Surrogate-model predictions

Task: estimate the estimated r²SCAN+rVV10 result for P63/mcm Y5Ge3(10-10) on P63/mmc TaS2(0001).
Answer: ideal work of separation (W_sep) 2.7 J/m^2

Task: estimate the estimated r²SCAN+rVV10 result for an inverse perovskite Ti3AlN(100)/orthorhombic ZrPtGe(101) stack.
Answer: ideal work of separation (W_sep) 3.36 J/m^2

Task: estimate the estimated r²SCAN+rVV10 result for R-3m Sb(0001) on Pm-3m YAg(110).
Answer: ideal work of separation (W_sep) 1.42 J/m^2

Task: estimate the estimated r²SCAN+rVV10 result for an orthorhombic KO(111)/tetragonal Ba2ZnN2(101) stack.
Answer: ideal work of separation (W_sep) 0.63 J/m^2

Task: estimate the estimated r²SCAN+rVV10 result for a TaN(11-20) (P-62m)/orthorhombic YAlO3(001) stack (remark: this method failed a lab check: work of separation).
Answer: ideal work of separation (W_sep) 1.67 J/m^2

Task: estimate the estimated r²SCAN+rVV10 result for a cubic TiRu(110)/cubic RhSi(100) stack.
Answer: ideal work of separation (W_sep) 4.1 J/m^2

Task: estimate the estimated r²SCAN+rVV10 result for a tetragonal WB(001)/cubic K2Pt(110) stack (remark: this method failed a lab check: work of separation).
Answer: ideal work of separation (W_sep) 1.6 J/m^2

Q: What does estimated r²SCAN+rVV10 give for Fm-3m VN(100) on Pm-3m RuAl(111)?
A: The ideal work of separation (W_sep) is 3.04 J/m^2.

Q: What does estimated r²SCAN+rVV10 give for a hexagonal Pm(0001)/cubic HoTl(100) stack?
A: The ideal work of separation (W_sep) is 2.33 J/m^2.

Task: estimate the estimated r²SCAN+rVV10 result for Cmcm ZrSi2(010) on C2/m CoGe(001).
Answer: ideal work of separation (W_sep) 4.77 J/m^2

Q: What does estimated r²SCAN+rVV10 give for a monoclinic Ir4Si5(001)/TaN(10-10) (P-62m) stack?
A: The ideal work of separation (W_sep) is 3.72 J/m^2.

Q: What does estimated r²SCAN+rVV10 give for a CrSi2-type NbGe2(10-10)/cubic SrTiO3(110) stack (remark: this method failed a lab check: work of separation)?
A: The ideal work of separation (W_sep) is 1.61 J/m^2.

Q: What does estimated r²SCAN+rVV10 give for Pm-3n V3Sn(110) on R-3m PdCoO2(0001)?
A: The ideal work of separation (W_sep) is 5.67 J/m^2.

Task: estimate the estimated r²SCAN+rVV10 result for an orthorhombic SrCO3(100)/hexagonal K3As(0001) stack.
Answer: ideal work of separation (W_sep) 0.46 J/m^2

Q: What does estimated r²SCAN+rVV10 give for C2/m As2Te3(100) on I-42d AgAlS2(110)?
A: The ideal work of separation (W_sep) is 0.41 J/m^2.

Q: What does estimated r²SCAN+rVV10 give for a cubic FeCo(110)/tetragonal Th2N2Te(101) stack (remark: this method failed a lab check: work of separation)?
A: The ideal work of separation (W_sep) is 1.41 J/m^2.